Surrogate-model predictions

P63/mmc AuSn(10-11) on F-43m GaP(110)
functional: surrogate r2SCAN+rVV10
remark: this method failed a lab check: work of separation
W_sep: 1.01 J/m²

cubic LaMg(100) on top of hexagonal NbSi₂(101̄0)
functional: surrogate r2SCAN+rVV10
W_sep: 2.95 J/m²

interface between Fe(110) and Ti-terminated Ti₂GaC(0001) (211 MAX type)
functional: surrogate r2SCAN+rVV10
remark: this method has passed no lab check, and failed one on pairs that react
W_sep: 4.83 J/m²

fcc Rh(111) on top of cubic CoSi₂(111)
functional: surrogate r2SCAN+rVV10
W_sep: 4.54 J/m²

monoclinic Nb₆C₅(111̄) on top of hexagonal MoTe₂(0001)
functional: surrogate r2SCAN+rVV10
remark: this method failed a lab check: work of separation
W_sep: 1.28 J/m²

cubic LaZn(110) on top of hexagonal Hf(101̄0)
functional: surrogate r2SCAN+rVV10
W_sep: 2.72 J/m²

Pm-3m Ni3Si(110) on P21/m TiS3(001)
functional: surrogate r2SCAN+rVV10
remark: this method failed a lab check: work of separation
W_sep: 2.55 J/m²

hexagonal Mo₂GaC(101̄0) on top of NaTl-type LiGa(110)
functional: surrogate r2SCAN+rVV10
W_sep: 1.81 J/m²

tetragonal MoSi₂(001) on top of antiperovskite Na₃OCl(100)
functional: surrogate r2SCAN+rVV10
remark: this method failed a lab check: work of separation
W_sep: 2.6 J/m²

P21/m Ir4Si5(10-1) on R-3m Sb(0001)
functional: surrogate r2SCAN+rVV10
W_sep: 1.04 J/m²

orthorhombic Nb₅B₆(010) on top of D8m V₅Si₃(110)
functional: surrogate r2SCAN+rVV10
W_sep: 5.43 J/m²

trigonal Co₂AlSi₂(0001) on top of tetragonal Y₂BiO₂(101)
functional: surrogate r2SCAN+rVV10
W_sep: 1.65 J/m²

trigonal CaO₂H₂(0001) on top of rhombohedral RbTmO₂(0001)
functional: surrogate r2SCAN+rVV10
W_sep: 0.35 J/m²

Im-3m V(100) on Pm-3m TiTc(110)
functional: surrogate r2SCAN+rVV10
W_sep: 4.57 J/m²

TiSi₂(010) (Cmcm) on top of tetragonal HfH₂(112)
functional: surrogate r2SCAN+rVV10
W_sep: 2.69 J/m²

hexagonal Zr(101̄0) on top of ferroelectric orthorhombic ZrO₂(100)
functional: surrogate r2SCAN+rVV10
remark: this method failed a lab check: work of separation
W_sep: 2.5 J/m²

monoclinic Hf₂Te(001) on top of β′-TaRu(101)
functional: surrogate r2SCAN+rVV10
W_sep: 2.35 J/m²

I-43d Bi4Si3O12(110) on Ama2 Sr2SnS4(100)
functional: surrogate r2SCAN+rVV10
W_sep: 0.66 J/m²

interface between Rh(111) and MoO₂(1̄01) (tugarinovite type)
functional: surrogate r2SCAN+rVV10
remark: this method has passed no lab check, and failed one on pairs that react
W_sep: 1.87 J/m²

cubic Yb(100) on top of orthorhombic Bi₂GeO₅(100)
functional: surrogate r2SCAN+rVV10
remark: this method failed a lab check: work of separation
W_sep: 2.57 J/m²

413 MAX phase AlTi₄N₃(0001) on top of antiperovskite Sr₃BiN(110)
functional: surrogate r2SCAN+rVV10
remark: this method failed a lab check: work of separation
W_sep: 1.29 J/m²

AgMg(110) on Pb-ended PbTiO3(100) (tetragonal perovskite structure)
functional: surrogate r2SCAN+rVV10
remark: this method failed a lab check: a work of adhesion's change between two substrates
W_sep: 0.88 J/m²

orthorhombic AuSn₄(010) on top of cubic ScPt₃(100)
functional: surrogate r2SCAN+rVV10
W_sep: 2.89 J/m²

NaCl-type NdSb(100) on top of orthorhombic RuB₂(001)
functional: surrogate r2SCAN+rVV10
W_sep: 2.63 J/m²

orthorhombic SrSi₆N₈(110) on top of orthorhombic Mg₂SiO₄(100)
functional: surrogate r2SCAN+rVV10
W_sep: 2.02 J/m²

tetragonal Ti₄O₅(100) on top of cubic TiC(100)
functional: surrogate r2SCAN+rVV10
W_sep: 2.91 J/m²

P4/mmm TiAl(001) on R-3m LiPb(11-20)
functional: surrogate r2SCAN+rVV10
W_sep: 2.44 J/m²

cubic CoAl(110) on top of orthorhombic YSi(010)
functional: surrogate r2SCAN+rVV10
W_sep: 2.5 J/m²

orthorhombic TiGe₂(010) on top of cubic CoSi₂(111)
functional: surrogate r2SCAN+rVV10
W_sep: 2.21 J/m²

interface between Pd(001) and VSi₂(0001) (C40 type)
functional: surrogate r2SCAN+rVV10
remark: this method has passed no lab check, and failed one on pairs that react
W_sep: 4.54 J/m²

D03 LaMg₃(111) on top of β-BeO₂H₂(101)
functional: surrogate r2SCAN+rVV10
remark: this method failed a lab check: work of separation
W_sep: 0.7 J/m²

C2/m Y2Si2O7(110) on Fm-3m CaS(100)
functional: surrogate r2SCAN+rVV10
W_sep: 0.86 J/m²